# Estimates from a network trained on simulations for materials that may not exist

Calculations on the V_Ru defect in cubic SnCuRuNb (F-43m, cubic) with ML-r2SCAN with HSE06 band edges (remark: further charges may be stable) yield a charge-state transition level (0/-) referenced to the VBM of 0.37 eV.

Calculations on amorphous SiO2/HfO2 with an oxide layer of 75% Sr and 25% Zr with ML-r²SCAN (remark: a learned potential made the glass; this method failed a lab check; the HfO2 is largely crystalline) yield a gate threshold voltage shift of -0.946 V.

Calculations on the V_Sb defect in hexagonal Cs3SbF8 (P63mc, hexagonal) with ML-HSE (remark: further charges may be stable) yield a charge-state transition level (0/-) referenced to the VBM of 2.41 eV.

With ML-r²SCAN, we obtain for a neutral O vacancy in Ca2LaSbO6 (P21/c) (O-rich) a ΔE_f of 4.54 eV.

With ML-r2SCAN+rVV10 with HSE06 band edges, we obtain for Pm-3m CuAu3(100) on a Pnma BeAl2O4(100) substrate (remark: this method failed a lab check) an electron injection barrier of 5.29 eV.

With ML-HSE06 with spin–orbit coupling, we obtain for Al0.75Ga0.25As0.4375P0.5625/GaAs0.0625P0.9375 on AlAs0.4375P0.5625(001) (remark: this method failed a lab check) a conduction band offset E_c(GaAs0.0625P0.9375) − E_c(Al0.75Ga0.25As0.4375P0.5625) of 0.16 eV.

Calculations on the (4 0 -1) face of monoclinic sodium carbodiimide (C2/m, monoclinic) with ML-r²SCAN yield a specific surface energy of 0.36 J/m².

With ML-HSE, we obtain for rhombohedral NbLi6CsO6 (R-3m, rhombohedral) an estimated band-gap energy of 5.27 eV.